Output of a DFT surrogate for possibly hypothetical materials:

## Os3Ir/Al2O3 stack, interfacial oxygen 7 nm⁻²
ML-r²SCAN results
remark: a learned potential made the glass
unrelaxed work of separation: 1.41 J/m2

## Nb12Pd2Sc7Si2Zn3 (Pmn21)
ML-r²SCAN results
modulus of elasticity in shear: 44.6 GPa

## 1L-Sb2Te3/Ru(0001) interface
ML-r2SCAN+rVV10 with HSE06 band edges results
remark: this method failed a lab check
n-type Schottky barrier height: -0.26 eV

## 1L-ZrSe2/Nb(100) interface
ML-r2SCAN+rVV10 results
unrelaxed work of separation W_sep: 2.59 J/m2

## Ti2CuSn2Au (I4/mmm)
ML-r²SCAN results
Drude plasma frequency: 2.53 eV

## (10-14) Mg2SeSi2Y2 surface (R-3m)
ML-r2SCAN+rVV10 results
E_surf: 0.88 J/m2

## orthorhombic TiGe2(010) deposited on rhombohedral B(10-11)
ML-r2SCAN+rVV10 with HSE06 band edges results
remark: this method failed a lab check
n-type Schottky barrier height: 1.44 eV

## Ru (C2/m), dilute limit of Ag doping
ML-r2SCAN+rVV10 results
heat of solution with respect to the pure elemental solute: 1.90 eV

## tetragonal Hf2Ge(112) deposited on cubic ZnTe(100)
ML-r2SCAN+rVV10 with HSE06 band edges results
remark: this method failed a lab check
n-type Schottky barrier height: 1.20 eV

## LiSe3Y2 (C2/m)
ML-r²SCAN results
modulus of elasticity in shear: 36.9 GPa

## tetragonal HfSiO4(101) deposited on cubic SrS(100)
ML-r2SCAN+rVV10 with HSE06 band edges results
valence band discontinuity ΔEv (positive if higher in the film): -2.21 eV

## In3AsS3 (Cm), (201) surface
ML-r2SCAN+rVV10 results
E_surf: 0.56 J/m2

## CuMoN6W2 (P1)
ML-r²SCAN results
predicted band gap Eg: 0.00 eV

## diamond(110) covered by HfW2
ML-r2SCAN with HSE06 band edges results
remark: this method failed a lab check
n-type Schottky barrier height: 4.30 eV

## (10-1) As10Cu surface (P-1)
ML-r2SCAN+rVV10 results
E_surf: 0.27 J/m2

## zincblende MgS, neutral V_Mg defect, Mg-rich
ML-r2SCAN+rVV10 results
defect formation enthalpy ΔHf: 6.74 eV